Approximate values from a learned model for known or invented materials (not first-principles results).

| crystal | symmetry | method | average sound velocity [km/s] |
|---|---|---|---|
| La2SnAs | Cmcm | ML-r²SCAN | 2.57 |